Estimated by a model fitted to DFT

When Pbcn FeAl3Si2(100) on I41/amd HfSiO4(110) is calculated with ML-estimated r2SCAN+rVV10 (remark: this method failed a lab check: work of separation), the ideal work of separation is 1.29 J/m^2.